Estimates, from a fitted model

Columns: ML-estimated maximum zone-centre phonon frequency [cm⁻¹]; ML-estimated Debye temperature [K]; ML-estimated formation enthalpy [eV/atom]; ML-estimated bulk modulus [GPa]; ML-estimated thermal conductivity [W/(m K)]
Ni2Sc0.99In0.01SbO6 | 721 569 -2.08 191 6.9
Li2SiSe3 | 493 243 -1.03 33.3 2.29
Zn2OSO3 | 1086 329 -1.66 49.0 2.22
Sr2P3 | 438 318 -1.04 49.2 2.11
MnNa3Cr3Fe4O14 | 706 519 -2.05 129 4.52
FKLiNbO4Zn | 860 409 -2.60 70 1.57
Ce(OAg)3 | 512 218 -1.52 82 1.03
AgWO2 | 708 267 -1.34 160 15.7
Sr2Fe0.2Ni0.8TeO6 | 755 399 -2.27 142 2.87
CuIr2Cl (space group P21/c, no. 14) | 277 196 -0.19 110 16.0
Bi9S5.94Te0.06O7.5 | 485 211 -0.90 67 1.08
MgSnAs2 | 300 265 -0.37 54 5.6
ErVS4 (space group I41/amd, no. 141) | 477 270 -1.41 64 2.87
LaAl3(BO3)4 (space group R32, no. 155) | 1362 673 -3.19 183 6.8
Sr2MgWS6 | 465 278 -1.51 60 1.15
Cs2Cd3Br8 | 207 122 -1.40 14.2 0.421